# Learned estimates of DFT results for possibly hypothetical materials

SmOCl in R-3m | ML-r²SCAN+rVV10 | compression modulus 44.8 GPa
Cs<sub>6</sub>Mn<sub>6</sub>O<sub>24</sub>Sr<sub>5</sub>Th<sub>2</sub> in #43 | ML-r²SCAN | compression modulus 67 GPa
Pd<sub>6</sub>SnY in #123 | ML-r²SCAN | compression modulus 150 GPa
AlLaZn in #189 | ML-r²SCAN | compression modulus 62 GPa
Al<sub>10</sub>ThY in #65 | ML-r²SCAN | compression modulus 84 GPa
Ca<sub>2</sub>Sc<sub>2</sub>Ta<sub>3</sub>Te in #166 | ML-r²SCAN | compression modulus 60 GPa
BaCoIn<sub>4</sub>NiZr<sub>8</sub> in #99 | ML-r²SCAN | compression modulus 72 GPa
Pd<sub>3</sub>Si<sub>5</sub>Y<sub>2</sub> in #15 | ML-r²SCAN | compression modulus 132 GPa
AlMg<sub>3</sub>Pt<sub>4</sub>Ti<sub>4</sub> in #63 | ML-r²SCAN | compression modulus 132 GPa
AsCaCo<sub>2</sub>N in #63 | ML-r²SCAN | compression modulus 117 GPa
Mn2Rh2H in Cmce, no. 64 | ML-r²SCAN | compression modulus 163 GPa
Co<sub>3</sub>Cr<sub>8</sub>CuSe<sub>16</sub> in #123 | ML-r²SCAN | compression modulus 76 GPa
LaNbPbO5 in P2/c | ML-r²SCAN+rVV10 | compression modulus 80 GPa
Ca<sub>2</sub>CrIr<sub>2</sub>NbPd<sub>2</sub> in #62 | ML-r²SCAN | compression modulus 119 GPa
BaGe<sub>3</sub>O<sub>9</sub>Sn in #188 | ML-r²SCAN | compression modulus 100 GPa
Sr7W4O19 in P-1 | ML-r²SCAN | compression modulus 114 GPa
Ir<sub>3</sub>Si<sub>5</sub>Zr<sub>2</sub> in #72 | ML-r²SCAN | compression modulus 201 GPa
Ba2AgIn2 in C2/m | ML-r²SCAN | compression modulus 27.9 GPa
Zr2Ti4Al13NiMo3 in R-3m | ML-r²SCAN | compression modulus 139 GPa
La<sub>4</sub>OS<sub>2</sub>Se in #10 | ML-r²SCAN+rVV10 | compression modulus 89 GPa
Li4Si3GeRh4S16 in P21/c | ML-r²SCAN | compression modulus 53 GPa
BeKRhS<sub>4</sub> in #9 | ML-r²SCAN | compression modulus 38.5 GPa
BaBr<sub>4</sub>Rb<sub>2</sub> in #122 | ML-r²SCAN | compression modulus 18.4 GPa
CdF<sub>6</sub>MgNa<sub>2</sub> in #14 | ML-r²SCAN | compression modulus 70 GPa